Surrogate-model predictions

Si_int^+4 in AlAs (zinc-blende) was studied in ML-predicted r2SCAN, where its migration barrier equals 1.95 eV.

The first-neighbour pair formed by one O atom in an interstitial position and an interstitial Mn atom in 4H-SiC was studied in estimated HSE06 (remark: shallow levels aren't counted), where its thermodynamic charge transition level (+2/+1) from the valence band equals 0.83 eV.

The Ta-on-Mo substitution and a single Mn interstitial on neighbouring sites in 2H-MoS2 [P63/mmc] was studied in estimated HSE06 (remark: shallow levels aren't counted), where its energy of the +1/0 transition below the conduction band bottom equals 0.17 eV.

Within estimated HSE06, interstitial hydrogen beside substitutional gallium on the silicon sublattice in α-quartz SiO2 [P3221] is found to have a stabilization energy of the pair in Ga_Si(-1) + H_i(+1) → Ga_Si–H_i(0) of 1.81 eV.